Machine-learning estimates, not calculations

4H-carborundum, diffusion of Si-site Co via Si vacancies, +2 charge state | surrogate r2SCAN | migration barrier 4.86 eV